These calculated values have been blurred a little, so none is exact.

With the approximate r2SCAN+rVV10 with HSE06 band edges functional, the conduction band offset Ec(MoSeS) − Ec(ZrSeS) for MoSeS on ZrSeS works out to about 1.02 eV.
Property: binding energy of the complex for (B_{Ge}-V_{Ge})^× formed from B_{Ge}′ + V_{Ge}^× + h⁺ (positive = bound); system: the (B_{Ge} + V_{Ge}) complex in diamond-cubic germanium (Fd-3m, #227); approximate HSE06 hybrid DFT value: 0.17 eV.
Estimated conduction band offset Ec(In0.9375Al0.0625As0.1875P0.8125) − Ec(InP) for the InP/In0.9375Al0.0625As0.1875P0.8125 heterojunction, (001) orientation, at the in-plane lattice constant of InP (approximate HSE06+SOC): 0.0 eV.
For the (V_{O} + V_{O}) complex in rutile tin dioxide (P4_2/mnm, #136), the binding energy of the complex for neutral pair from neutral constituents (positive = bound) expected from approximate HSE06 hybrid DFT is about 1.39 eV.
Checked the approximate HSE06 hybrid DFT migration barrier in the (0 0 1) plane for W migration by the interstitial mechanism in YOF (R-3m, rhombohedral, charge +2) (remark: In r2SCAN the search met a form with two or more host atoms on other elements' sites, 3.1 eV under the path's top) and got about 4.27 eV.
For the (N_{As} + S_{As}) complex in zincblende gallium arsenide, we find the approximate HSE06 hybrid DFT binding energy of the complex for neutral pair from neutral constituents (positive = bound) to be 0.38 eV.
For the metastable ε(1+/0) − Ev for N_{O} in bixbyite scandium oxide, the approximate HSE06 hybrid DFT value is 1.5 eV.
Going by approximate r2SCAN+rVV10 with HSE06 band edges, the barrier height ΦBn for a NiAl(110) (Pm-3m) contact to GaP(110) (F-43m) (remark: this method failed a lab check: a barrier's change between two metals on one substrate) should be 0.61 eV.
As for Be3Au on amorphous HfO2 (remark: a learned potential made the glass), the unrelaxed work of separation with approximate r2SCAN meta-GGA comes out at about 2.58 J/m^2.
Approximate HSE06 hybrid DFT | the (Sr_{Zr} + H_{i}) complex in baddeleyite (zirconia) | metastable Ec − ε(0/1-) | 4.35 eV
Next is the (V_{O} + H_{i}) complex in A-type lanthanum oxide (remark: the atom fills the vacancy), where approximate r2SCAN meta-GGA puts the ε(1+/2-) − Ev at 3.84 eV.
The value we adopt for the approximate HSE06 hybrid DFT binding energy of the complex for neutral pair from neutral constituents (positive = bound) of the (Cd_{Ga} + Ge_{Ga}) complex in wurtzite gallium nitride is 3.31 eV.
Approximate r2SCAN meta-GGA | chromium hopping between interstitial positions in α-quartz germanium dioxide (+3 charge state, unpaired electrons: 3) | ΔEm ([0 0 1] direction) | about 0.38 eV
The predicted change in the band offsets of In0.25Ga0.75As relative to GaAs for N in place of As at the interface of In0.25Ga0.75As on GaAs(001) (1.56×10¹⁴ per cm²), using approximate r2SCAN meta-GGA, is about 0.03 eV.
